ML-r²SCAN predicts that a (3 3 1)-oriented surface of quaternary Heusler MnFeCoGe has an E_vac − EF of 4.21 eV.